Values estimated by a neural network

Cs3Br2Cl (space group I4/mmm); ML-r2SCAN+rVV10; E<sub>form</sub> -2.11 eV per atom